Surrogate-model predictions

4H-SiC, substitutional O on the C site as a nearest neighbour of Se occupying one Si site
functional: estimated HSE06
binding energy (attraction positive) for O_C(0) + Se_Si(0) → O_C–Se_Si(0): 2.44 eV

theta-Al2O3, complex of a Mg_Al substitution and a Na interstitial
functional: ML-estimated HSE06
association energy for Mg_Al(0) + Na_i(+1) → Mg_Al–Na_i(+1): 0.33 eV

monoclinic ZrO2, vacancy left by a missing O atom paired with Sn occupying one Zr site at nearest-neighbour distance
functional: surrogate HSE06
charge-conserving binding energy for Sn_Zr(0) + v_O(0) → Sn_Zr–v_O(0): 1.98 eV

monoclinic HfO2 (space group P21/c), Fe_Hf-K_Hf pair
functional: estimated HSE06
energy gain upon Fe_Hf(-1) + K_Hf(-2) → Fe_Hf–K_Hf(-3): 0.53 eV

wurtzite AlN, C at a site normally held by Al directly beside As at a site normally held by N
functional: ML-estimated HSE06
binding energy evaluated at mid-gap: 1.99 eV

HfZrO4 (space group Pc), nearest-neighbor pair of a Co atom at an interstitial site and La replacing a Hf atom, an ordered alloy
functional: ML-HSE06
binding energy (attraction positive) for La_Hf(-1) + Co_i(-1) → La_Hf–Co_i(-2): 0.26 eV